rhombohedral ScTiZn2Ge4Ir6 (R-3m); ML-DFT (r2SCAN); interband part of Im ε(ω) at a photon energy of 0.75 eV: 26.3
hexagonal Zn3AuPtPdZr3 (P-6); ML-DFT (r2SCAN); interband part of Im ε(ω) at a photon energy of 0.75 eV: 41.7